Predictions of a model fitted to DFT for known or invented materials (not first-principles results):

1. Fr2K6CrIr3F24 (space group P3m1): ML-r²SCAN estimated VBM–CBM gap 0.3 eV
2. tetragonal FeGa2S6Si (space group P42/m): ML-r2SCAN+rVV10 estimated VBM–CBM gap 0.9 eV
3. trigonal Ce2Cs2SSe3 (space group P3m1): ML-r2SCAN+rVV10 estimated VBM–CBM gap 0.7 eV
4. rhombohedral SScTe2Y (space group R3m): ML-rev-vdW-DF2 estimated VBM–CBM gap 0.5 eV
5. tetragonal CMo3Ta3 (space group P4/mmm): ML-r²SCAN estimated VBM–CBM gap 0.0 eV
6. monoclinic BiSn2Ti8 (space group C2/m): ML-r²SCAN estimated VBM–CBM gap 0.0 eV
7. monoclinic Nb8O40PaV7 (space group Cm): ML-r2SCANh estimated VBM–CBM gap 3.2 eV
8. Fe8Tl2Ge (space group Pm): ML-r²SCAN estimated VBM–CBM gap 0.0 eV